# Values estimated by a neural network for possibly hypothetical materials (not simulated directly)

Task: estimate the ML-r2SCAN with HSE06 band edges result for a Se vacancy (VSe) in orthorhombic IrSe2 (iridium(IV) selenide) in Pnma, No. 62 (in the growth that favours it most) (remark: further charges may be stable).
Answer: formation energy with Fermi level in mid gap 1.93 eV